Surrogate-model predictions

Task: estimate the ML-predicted r2SCAN+rVV10 result for a cubic Ca₃SnO(110)/cubic cadmium telluride (110) stack.
Answer: work per unit area to separate the interface into two free surfaces 1.42 J/m²